Output of a DFT surrogate (not first-principles results):

At the ML-HSE06 level, amorphous As-S-Sb (27 at.% S and 11 at.% Sb, balance As) (remark: a learned potential made the glass) shows an estimated energy gap excluding band tails of 1.78 eV.
At the ML-HSE06 level, amorphous Si26Se74 (remark: a learned potential made the glass) shows an estimated energy gap excluding band tails of 2.79 eV.
According to ML-r2SCAN, amorphous Si74Ta19Sc7 oxide (remark: a learned potential made the glass) has an estimated bandgap energy with band tails included of 4.10 eV.
At the ML-r2SCAN+D3 level, amorphous S-Bi-Ga (10 at.% Bi and 8 at.% Ga, balance S) (remark: a learned potential made the glass) shows an estimated energy gap excluding band tails of 1.55 eV.
According to ML-HSE06, amorphous As-Al-Se-S (30 at.% Al, 20 at.% Se and 17 at.% S, balance As) (remark: a learned potential made the glass) has an estimated energy gap excluding band tails of 2.53 eV.
According to ML-r2SCAN, amorphous silicon strontium magnesium oxide (Si0.81Sr0.11Mg0.08O1.81) (remark: a learned potential made the glass) has an estimated bandgap energy with band tails included of 4.45 eV.
At the ML-r2SCAN level, amorphous SiON (34.3 at.% Si, 59.8 at.% O and 5.9 at.% N) (remark: a learned potential made the glass) shows an estimated bandgap energy with band tails included of 4.32 eV.
According to ML-HSE06, amorphous As93Ti7 oxide (remark: a learned potential made the glass) has an estimated bandgap energy with band tails included of 4.35 eV.
According to ML-HSE06, amorphous Ge-Se-Si-Sb (31 at.% Se, 13 at.% Si and 12 at.% Sb, balance Ge) (remark: a learned potential made the glass) has an estimated energy gap excluding band tails of 1.57 eV.
At the ML-HSE06 level, amorphous Mg–Al–Si–O (22 at.% Mg, 10.2 at.% Al, 10.2 at.% Si and 57.6 at.% O) (remark: a learned potential made the glass) shows an estimated bandgap energy with band tails included of 5.06 eV.
At the ML-r2SCAN level, amorphous silicon tantalum scandium oxide (Si0.66Ta0.29Sc0.05O2.12) (remark: a learned potential made the glass) shows an estimated bandgap energy with band tails included of 4.03 eV.
At the ML-r2SCAN level, amorphous Ga71La29 oxide (remark: a learned potential made the glass) shows an estimated bandgap energy with band tails included of 3.56 eV.
At the ML-r2SCAN level, amorphous SiLaYScON (18.8 at.% Si, 14 at.% La, 4.4 at.% Y, 2.8 at.% Sc, 41.4 at.% O and 18.6 at.% N) (remark: a learned potential made the glass) shows an estimated bandgap energy with band tails included of 3.21 eV.
According to ML-HSE06, amorphous Ti-doped GeO2 (10 cation % Ti) (remark: a learned potential made the glass) has an estimated bandgap energy with band tails included of 4.87 eV.
At the ML-r2SCAN level, amorphous Si56Dy44 oxide (remark: a learned potential made the glass) shows an estimated bandgap energy with band tails included of 4.57 eV.
According to ML-HSE06, amorphous Si-Ti-O (cation ratio Si:Ti = 72:28) (remark: a learned potential made the glass) has an estimated bandgap energy with band tails included of 4.89 eV.
At the ML-HSE06 level, amorphous As-S-Te-Ge (31 at.% S, 10 at.% Te and 8 at.% Ge, balance As) (remark: a learned potential made the glass) shows an estimated energy gap excluding band tails of 1.96 eV.
According to ML-r2SCAN, amorphous As78Ta14Y8 oxide (remark: a learned potential made the glass) has an estimated bandgap energy with band tails included of 3.41 eV.
According to ML-r2SCAN+D3, amorphous In30Ga12Te58 (remark: a learned potential made the glass) has an estimated energy gap excluding band tails of 1.36 eV.
At the ML-HSE06 level, amorphous S-Ge-Ga-Si (23 at.% Ge, 11 at.% Ga and 9 at.% Si, balance S) (remark: a learned potential made the glass) shows an estimated energy gap excluding band tails of 2.61 eV.
At the ML-HSE06 level, amorphous silicon yttrium oxide (Si0.58Y0.42O1.79) (remark: a learned potential made the glass) shows an estimated bandgap energy with band tails included of 5.76 eV.
At the ML-HSE06 level, amorphous TaSiAlON (15.5 at.% Ta, 14.8 at.% Si, 2.6 at.% Al, 56.3 at.% O and 10.7 at.% N) (remark: a learned potential made the glass) shows an estimated bandgap energy with band tails included of 3.76 eV.
At the ML-r2SCAN+D3 level, amorphous Te-As-Se (15 at.% As and 7 at.% Se, balance Te) (remark: a learned potential made the glass) shows an estimated energy gap excluding band tails of 0.90 eV.
At the ML-HSE06 level, amorphous Mn-Te-Se (32 at.% Te and 31 at.% Se, balance Mn) (remark: a learned potential made the glass) shows an estimated energy gap excluding band tails of 1.88 eV.
According to ML-r2SCAN, amorphous silicon magnesium titanium oxide (Si0.59Mg0.26Ti0.15O1.74) (remark: a learned potential made the glass) has an estimated bandgap energy with band tails included of 3.15 eV.
According to ML-r2SCAN, amorphous silicon lanthanum tantalum oxide (Si0.56La0.31Ta0.13O1.91) (remark: a learned potential made the glass) has an estimated bandgap energy with band tails included of 4.29 eV.
According to ML-r2SCAN, amorphous SiAlON (23.5 at.% Si, 16.3 at.% Al, 37.9 at.% O and 22.3 at.% N) (remark: a learned potential made the glass) has an estimated bandgap energy with band tails included of 3.55 eV.
According to ML-HSE06, amorphous SiYMgON (20.3 at.% Si, 11.4 at.% Y, 10.6 at.% Mg, 37 at.% O and 20.8 at.% N) (remark: a learned potential made the glass) has an estimated bandgap energy with band tails included of 4.23 eV.
According to ML-HSE06, amorphous Si72Sc28 oxynitride with 37% N (remark: a learned potential made the glass) has an estimated bandgap energy with band tails included of 4.21 eV.
According to ML-r2SCAN, amorphous Al62Ti23Si15 oxide (remark: a learned potential made the glass) has an estimated bandgap energy with band tails included of 3.16 eV.
According to ML-r2SCAN, amorphous SiAlScON (18.6 at.% Si, 15.1 at.% Al, 5 at.% Sc, 49 at.% O and 12.3 at.% N) (remark: a learned potential made the glass) has an estimated bandgap energy with band tails included of 3.36 eV.
At the ML-HSE06 level, amorphous germanium strontium oxide (Ge0.72Sr0.28O1.72) (remark: a learned potential made the glass) shows an estimated bandgap energy with band tails included of 4.54 eV.